Approximate values from a learned model for real and hypothetical materials (not calculations):

Compound & Symmetry & System & Functional & Remark & Result \\
\hline
In1 Ni2 Ru1 Sc4 & R-3m & (01-15)-oriented surface & ML-DFT-r2SCAN & - & *H$_2$O adsorption energy ΔE from r2SCAN -1.0 eV \\
Rh(111) (Fm-3m) on a GeSe(100) (Pnma) substrate & - & - & ML-r²SCAN+rVV10 with HSE06 band edges & this method failed a lab check & n-type barrier height 0.5 eV \\
Ca2PdSi3 & P6/mmm & neutral Si vacancy, Si-rich & ML-DFT-r2SCAN & - & E$_f$ 2.3 eV \\
Sn$_{0.6}$Hf$_{0.4}$O$_2$/GaN stack & - & - & ML-r²SCAN with hybrid band edges & a learned potential made the glass; this method failed a lab check & electron barrier height -0.3 eV \\
amorphous Ge37B36W27 oxide & - & - & ML-r²SCAN+rVV10 & a learned potential made the glass & density 3.8 g/cm³ \\
Au-doped Ir at 600 K & - & - & ML-DFT-r2SCAN & - & Gibbs energy of GB segregation -0.7 eV \\
Al14 Ca13 & C2/m & calcium–aluminum anti-site defect pair, charge: 0 & ML-DFT-r2SCAN & - & antisite pair formation energy (nearby sites) 1.4 eV \\
amorphous Mg25Se27S48 & - & - & ML-r²SCAN with HSE06's shift & a learned potential made the glass; this method failed a lab check & predicted E$_g$ (Tauc) 2.3 eV \\
amorphous Sb$_{17}$Te$_{18}$S$_{65}$ & - & - & ML-r²SCAN+D3 & a learned potential made the glass & formation energy per atom 0.0 eV atom⁻¹ \\
Fe1 O5 P1 Sr1 & Pnma & (001)-oriented surface, from the bulk band edges & ML-DFT-HSE06 & - & VBM depth below vacuum 7.1 eV \\
GaAs$_{0.5}$Sb$_{0.5}$–InP heterointerface on GaAs(001) & - & - & ML-HSE06 + spin-orbit coupling & this method failed a lab check & band offset CBM(second layer) − CBM(first layer) -0.3 eV \\
Zn$_{0.1875}$Cd$_{0.8125}$Se–AlAs$_{0.5625}$Sb$_{0.4375}$ heterointerface on Al$_{0.3125}$Ga$_{0.6875}$As(001) & - & - & ML-HSE06 + spin-orbit coupling & this method failed a lab check & band offset CBM(second layer) − CBM(first layer) 0.8 eV \\
F6 Fe1 Nb1 & Fm-3m & (110)-oriented surface, from the bulk band edges & ML-DFT-HSE06 & - & VBM depth below vacuum 5.5 eV \\
Im-3m Mo(110) on I4/mmm Pr2O2Te(101) & - & - & ML-r²SCAN+rVV10 & this method failed a lab check & ideal work of separation 1.2 J/m^2 \\
N6 Sc1 Ta3 & P-1 & - & ML-r²SCAN+rVV10 & - & predicted band gap E$_g$ 1.4 eV \\
C7F9InNO7 & P-1 & - & ML-r²SCAN+U+rVV10 & - & hole effective mass 19 mₑ \\
PbZrO3/Ba0.5Pb0.5TiO3 on Sr0.5Pb0.5TiO3(001) & - & - & an ML model of a dielectric-dependent hybrid + spin-orbit coupling & this method failed a lab check & band offset VBM(first layer) − VBM(second layer) 0.0 eV \\
P1 Si2 Ti5 & I4/mcm & - & ML-DFT-r2SCAN & - & predicted band gap E$_g$ 0.0 eV \\
Cu7 Ge8 Ni1 Th4 & P31m & - & ML-r²SCAN, quasi-harmonic to first order & - & mean linear thermal expansion coefficient at 300 K from r2SCAN 13 ppm/°C \\
MgRh5In4 & P4/mmm & - & ML-DFT-r2SCAN & - & bulk modulus B$_0$ 164 GPa \\
BaAgP(0001) (P6$_3$/mmc) with a MgBe$_2$N$_2$(10-11) (P-3m1) overlayer & - & - & ML-r²SCAN+rVV10 with HSE06 band edges & - & band offset VBM(film) − VBM(substrate) -3.0 eV \\
InAs–AlAs$_{0.0625}$Sb$_{0.9375}$ heterointerface on GaSb(001) & - & - & ML-HSE06 + spin-orbit coupling & this method failed a lab check & band offset VBM(first layer) − VBM(second layer) -0.2 eV \\
Y & P63/mmc & dilute Ba solute & ML-DFT-r2SCAN & - & enthalpy of dissolution of the solute from its elemental form 1.0 eV \\
Ta5Sb4 on ZnO(000-1) & - & - & ML-DFT-r2SCAN & - & areal energy density of the interface -0.7 J/m^2 \\